Surrogate-model predictions

cubic Y2O3 (space group Ia-3), C_O-P_Y complex by estimated HSE06 (remark: shallow levels aren't counted) => ε(-2/-4) above the valence band maximum 5.5 eV
alpha-quartz SiO2 (space group P3221), Ba on Si's site next to Mg on Si's site by ML-HSE06 (remark: shallow levels aren't counted) => thermodynamic 0/-1 level above the valence band 3.06 eV
zinc-blende GaSb (space group F-43m), Zr substituting for Ga beside a Te atom occupying a Sb site by surrogate HSE06 (remark: shallow levels aren't counted) => transition level above valence band (+2/0) 0.56 eV
cubic CeO2, substitutional Al on the Ce site next to substitutional Al on the Ce site by ML-predicted HSE06 (remark: shallow levels aren't counted) => transition level above valence band (+2/0) 0.99 eV
hexagonal GaN, sulfur at a nitrogen site paired with the nitrogen vacancy by ML-HSE06 (remark: shallow levels aren't counted) => thermodynamic +2/+1 level above the valence band 2.43 eV
3C-SiC, N on C's site next to Y on C's site by surrogate HSE06 (remark: shallow levels aren't counted) => +3/+2 level, VBM-referenced 0.19 eV
Cu2O (space group Pn-3m), single Ti atom replacing Cu next to one Na atom in place of a host Cu atom by ML-HSE06 (remark: shallow levels aren't counted) => position of the +1/0 level above the VBM 1.85 eV
monoclinic Ga2O3, P_O-Zr_Ga pair by ML-estimated HSE06 (remark: shallow levels aren't counted) => +4/+2 thermodynamic level (from VBM) 1.45 eV